Surrogate-model predictions

## IrSi(011)/Nb(110) junction
ML-r2SCAN+rVV10 results
work per unit area to separate the interface into two free surfaces: 4.29 J/m^2

## Fm-3m Rh(100) on I4/mmm Sr4P2O(101)
ML-r2SCAN+rVV10 results
remark: this method failed a lab check: work of separation
work per unit area to separate the interface into two free surfaces: 2.5 J/m^2

## P63/mmc Zr2InN(0001) on Fd-3m SrPd2(110)
ML-r2SCAN+rVV10 results
work per unit area to separate the interface into two free surfaces: 3.36 J/m^2

## Pm-3m LaSn3(100) on Pna21 ZnSiN2(100)
ML-r2SCAN+rVV10 results
remark: this method failed a lab check: work of separation
work per unit area to separate the interface into two free surfaces: 2.09 J/m^2

## P6/mmm SrPd5(10-10) on C2/m ZnV2O6(10-1)
ML-r2SCAN+rVV10 results
remark: this method failed a lab check: work of separation
work per unit area to separate the interface into two free surfaces: 1.49 J/m^2

## SrGa₄(101)/LaOBr(001) junction
ML-r2SCAN+rVV10 results
remark: this method failed a lab check: work of separation
work per unit area to separate the interface into two free surfaces: 0.5 J/m^2

## Hf(0001) on HfO2(001) (tetragonal zirconia structure)
ML-r2SCAN+rVV10 results
remark: this method failed a lab check: a work of adhesion's change between two substrates
reversible work per unit area to separate the interface into two free surfaces: 2.42 J/m^2

## TaAs(001)/SiO₂(001) [P4₁2₁2] junction
ML-r2SCAN+rVV10 results
remark: this method failed a lab check: work of separation
work per unit area to separate the interface into two free surfaces: 1.4 J/m^2

## MoSi₂(110)/SrPd₅(0001) junction
ML-r2SCAN+rVV10 results
work per unit area to separate the interface into two free surfaces: 4.05 J/m^2

## Au(111)/Po(100) junction
ML-r2SCAN+rVV10 results
work per unit area to separate the interface into two free surfaces: 1.13 J/m^2

## LaInO₃(001)/InGaO₃(0001) junction
ML-r2SCAN+rVV10 results
work per unit area to separate the interface into two free surfaces: 2.16 J/m^2

## Hf₂Si(211)/Ge(100) junction
ML-r2SCAN+rVV10 results
remark: this method failed a lab check: work of separation
work per unit area to separate the interface into two free surfaces: 2.44 J/m^2

## Y(0001) on Ni2B(101) (CuAl2 structure)
ML-r2SCAN+rVV10 results
remark: this method has passed no lab check, and failed one on pairs that react
reversible work per unit area to separate the interface into two free surfaces: 4.21 J/m^2

## Fd-3m CoAl2O4(100) on I-42d ZnSiAs2(100)
ML-r2SCAN+rVV10 results
work per unit area to separate the interface into two free surfaces: 1.4 J/m^2

## Cmcm NiB(010) on Fm-3m RbBr(100)
ML-r2SCAN+rVV10 results
remark: this method failed a lab check: work of separation
work per unit area to separate the interface into two free surfaces: 0.37 J/m^2

## orthorhombic perovskite-type NaTaO₃(120) with a Ba(110) overlayer
ML-r2SCAN+rVV10 results
remark: this method failed a lab check: a work of adhesion's change between two substrates
reversible work per unit area to separate the interface into two free surfaces: 1.08 J/m^2

## R-3 CaSnF6(11-20) on P63/mmc WSe2(0001)
ML-r2SCAN+rVV10 results
work per unit area to separate the interface into two free surfaces: 0.17 J/m^2

## TiAl(101)/Li₂ZrF₆(101̄0) junction
ML-r2SCAN+rVV10 results
remark: this method failed a lab check: work of separation
work per unit area to separate the interface into two free surfaces: 0.45 J/m^2

## PtGe(101)/LaScO₃(100) junction
ML-r2SCAN+rVV10 results
remark: this method failed a lab check: work of separation
work per unit area to separate the interface into two free surfaces: 1.2 J/m^2

## Nb₃Ge(100)/cubic TaN(100) junction
ML-r2SCAN+rVV10 results
work per unit area to separate the interface into two free surfaces: 3.07 J/m^2

## Fm-3m Cs2GeF6(110) on Fm-3m SnTe(110)
ML-r2SCAN+rVV10 results
work per unit area to separate the interface into two free surfaces: 0.26 J/m^2

## P42/mnm MoO2(100) on R-3m CaCN2(01-12)
ML-r2SCAN+rVV10 results
remark: this method failed a lab check: work of separation
work per unit area to separate the interface into two free surfaces: 0.49 J/m^2

## olivine-type BeAl₂O₄(101) with a Tl(0001) overlayer
ML-r2SCAN+rVV10 results
remark: this method failed a lab check: a work of adhesion's change between two substrates
reversible work per unit area to separate the interface into two free surfaces: 0.64 J/m^2

## ScAl₃(110)/VH₂(111) junction
ML-r2SCAN+rVV10 results
work per unit area to separate the interface into two free surfaces: 1.9 J/m^2

## HfGe₂(001)/ThN(100) junction
ML-r2SCAN+rVV10 results
work per unit area to separate the interface into two free surfaces: 1.97 J/m^2

## P-6m2 MoC(10-11) on Fm-3m ScS(100)
ML-r2SCAN+rVV10 results
work per unit area to separate the interface into two free surfaces: 2.69 J/m^2

## CaCN₂(011̄2)/LiB₃O₅(100) junction
ML-r2SCAN+rVV10 results
work per unit area to separate the interface into two free surfaces: 1.07 J/m^2

## Rh(110)/KCl(110) junction
ML-r2SCAN+rVV10 results
remark: this method failed a lab check: work of separation
work per unit area to separate the interface into two free surfaces: 0.66 J/m^2

## Pm-3m PrMg(110) on Pm-3m SrHg(110)
ML-r2SCAN+rVV10 results
work per unit area to separate the interface into two free surfaces: 1.57 J/m^2

## β-YF3-type YF₃(111) with an Al(001) overlayer
ML-r2SCAN+rVV10 results
remark: this method failed a lab check: a work of adhesion's change between two substrates
reversible work per unit area to separate the interface into two free surfaces: 0.45 J/m^2

## Be(101̄0)/MgWO₄(110) junction
ML-r2SCAN+rVV10 results
remark: this method failed a lab check: work of separation
work per unit area to separate the interface into two free surfaces: 1.2 J/m^2

## Os(0001)/Ni₃N(0001) junction
ML-r2SCAN+rVV10 results
work per unit area to separate the interface into two free surfaces: 5.73 J/m^2